Surrogate-model predictions

Within ML-HSE06, the Nb–Ga complex (Nb_{Ga}–Gaᵢ) in gallium(III) nitride (GaN) is found to have a pairing energy (Nb_{Ga}⁺ + Gaᵢ⁺ → (Nb_{Ga}–Gaᵢ)²⁺, > 0 is attractive) of 0.71 eV.

The Sn–F complex (Sn_{Ge}–Fᵢ) in germanium (Ge) was studied in surrogate HSE06, where its pairing energy (Sn_{Ge}⁰ + Fᵢ⁻ → (Sn_{Ge}–Fᵢ)⁻, > 0 is attractive) equals -0.01 eV.

The N–Li complex (N_{O}–Liᵢ) in alpha-aluminium oxide (space group R-3c) was studied in surrogate HSE06, where its pairing energy (N_{O}⁻ + Liᵢ⁺ → (N_{O}–Liᵢ)⁰, > 0 is attractive) equals 0.78 eV.

Within surrogate HSE06, Fe on Zn's site next to W on In's site in InGaZnO4 (space group P2/m) (an ordered alloy) is found to have a pairing energy (Fe_{Zn}⁺ + W_{In}²⁺ → (Fe_{Zn}–W_{In})³⁺, > 0 is attractive) of -0.12 eV.

The As–Na complex (As_{Zn}–Naᵢ) in zinc(II) oxide (ZnO) was studied in ML-HSE06, where its pairing energy (As_{Zn}²⁺ + Naᵢ⁺ → (As_{Zn}–Naᵢ)³⁺, > 0 is attractive) equals -0.95 eV.

An O-site vacancy paired with an interstitial vanadium atom in rutile (titania) was studied in estimated HSE06 (remark: shallow levels aren't counted), where its (4+/3+) transition level above the valence band equals 2.39 eV.

Within estimated r2SCAN, interstitial Pt (Ptᵢ) diffusion in cadmium telluride (CdTe) (charge state +1) is found to have a migration barrier of 0.47 eV.

Within ML-HSE06, C on Si's site next to Te on C's site in 4H-SiC (space group P63mc) is found to have a pairing energy (Fermi level in the middle of the gap, > 0 is attractive) of 1.45 eV.

The As–B complex (As_{Si}–B_{Si}) in silicon (Si) was studied in ML-HSE06, where its pairing energy (neutral pair from neutral constituents, > 0 is attractive) equals 1.51 eV.

The Ca–Se complex (Ca_{Hf}–Se_{O}) in ordered Hf₀.₅Zr₀.₅O₂ (space group Pc) (an ordered alloy) was studied in estimated HSE06 (remark: shallow levels aren't counted), where its (4+/2+) transition level below the conduction band equals 4.27 eV.

Within surrogate HSE06, the Sr–Ti complex (Sr_{B}–Ti_{B}) in cubic boron arsenide (space group F-43m) is found to have a pairing energy (neutral pair from neutral constituents, > 0 is attractive) of 0.94 eV.

The N–Na complex (N_{As}–Naᵢ) in gallium(III) arsenide (GaAs) was studied in ML-HSE06, where its pairing energy (N_{As}⁰ + Naᵢ⁺ + 2 e⁻ → (N_{As}–Naᵢ)⁻, > 0 is attractive) equals 0.13 eV.

Within ML-estimated HSE06, As on N's site next to Mg on Al's site in wurtzite AlN (space group P63mc) is found to have a pairing energy (As_{N}⁰ + Mg_{Al}⁻ → (As_{N}–Mg_{Al})⁻, > 0 is attractive) of -0.12 eV.

Within estimated HSE06, the Y–Zn complex (Y_{Ga}–Zn_{Ga}) in monoclinic gallia is found to have a pairing energy (Y_{Ga}⁰ + Zn_{Ga}⁺ → (Y_{Ga}–Zn_{Ga})⁺, > 0 is attractive) of 0.1 eV.

Within estimated HSE06, C on La's site next to In on La's site in hexagonal La2O3 (space group P-3m1) (remark: shallow levels aren't counted) is found to have a (6-/7-) transition level above the valence band of 5.11 eV.

Within surrogate HSE06, B on C's site next to interstitial O in C (space group Fd-3m) is found to have a pairing energy (B_{C}⁻ + Oᵢ⁰ + h⁺ → (B_{C}–Oᵢ)⁰, > 0 is attractive) of 1.43 eV.

Within surrogate HSE06, the Cd–N complex (Cd_{In}–N_{O}) in bixbyite indium sesquioxide (remark: shallow levels aren't counted) is found to have a (4+/3+) transition level above the valence band of 0.84 eV.

Interstitial H (Hᵢ) diffusion in nickel monosilicide (NiSi) (space group Pnma) (orthorhombic) was studied in ML-estimated r2SCAN, where its migration barrier equals 0.49 eV.

Within estimated HSE06, the Be–Y complex (Be_{Sc}–Y_{Sc}) in C-type scandium(III) oxide (remark: shallow levels aren't counted) is found to have a (+/0) donor level above the valence band of 0.96 eV.

The Sn–Co complex (Sn_{Hf}–Coᵢ) in hafnium dioxide (HfO₂) (space group Pca2₁) was studied in ML-estimated HSE06 (remark: shallow levels aren't counted), where its (0/-) acceptor level above the valence band equals 4.47 eV.

Ga on Si's site next to interstitial H in β-Si3N4 (space group P63/m) was studied in surrogate HSE06 (remark: shallow levels aren't counted), where its (0/2-) transition level above the valence band equals 4.04 eV.

Within ML-predicted HSE06, C on O's site next to Hf on Y's site in cubic Y2O3 (space group Ia-3) (remark: shallow levels aren't counted) is found to have a (7+/5+) transition level above the valence band of 1.9 eV.

Within surrogate HSE06, the N–Cl complex (N_{O}–Clᵢ) in monoclinic zirconium oxide is found to have a pairing energy (neutral pair from neutral constituents, > 0 is attractive) of 1.76 eV.

The Mg–Na complex (Mg_{Be}–Na_{Be}) in wurtzite beryllia (space group P6₃mc) was studied in ML-predicted HSE06 (remark: shallow levels aren't counted), where its (-/3-) transition level above the valence band equals 9.32 eV.